Predictions of a model fitted to DFT.

* Li3Nb3MoRu4Ge4 [Cm], temperature: 300: ML-r²SCAN direction-averaged phonon thermal conductivity of the isotopically pure crystal at 300 K from the Boltzmann transport equation with r2SCAN 20.1 W/(m·K)
* Mg2HgZn2S5 [C2], temperature: 300: ML-r²SCAN+rVV10 direction-averaged phonon thermal conductivity of the isotopically pure crystal at 300 K from the Boltzmann transport equation with r2SCAN 3.3 W/(m·K)
* LiAgGa$_{2}$Te$_{4}$ [I$\bar{4}$, No. 82], at 300 K: ML-r²SCAN+rVV10 lattice thermal conductivity without isotope scattering 2.68 W/(m·K)
* Ba$_{2}$NiWO$_{6}$ [Fm$\bar{3}$m, No. 225], at 300 K: ML-r²SCAN+U lattice thermal conductivity without isotope scattering 6.8 W/(m·K)
* Cs$_{4}$TiBi$_{2}$ [P2$_{1}$/c, No. 14], temperature: 300: ML-r²SCAN direction-averaged phonon thermal conductivity of the isotopically pure crystal at 300 K from the Boltzmann transport equation with r2SCAN 0.275 W/(m·K)
* SrGa$_{2}$O$_{4}$ [P2$_{1}$, No. 4]: ML-r²SCAN direction-averaged phonon thermal conductivity of the isotopically pure crystal at 300 K from the Boltzmann transport equation with r2SCAN 2.03 W/(m·K)
* NaBa$_{2}$LaI$_{8}$ [I4/mmm, No. 139]: ML-r²SCAN direction-averaged phonon thermal conductivity of the isotopically pure crystal at 300 K from the Boltzmann transport equation with r2SCAN 0.42 W/(m·K)
* PuHfCu$_{3}$SiO$_{8}$ [P6$_{3}$mc, No. 186], temperature: 300: ML-r²SCAN direction-averaged phonon thermal conductivity of the isotopically pure crystal at 300 K from the Boltzmann transport equation with r2SCAN 1.99 W/(m·K)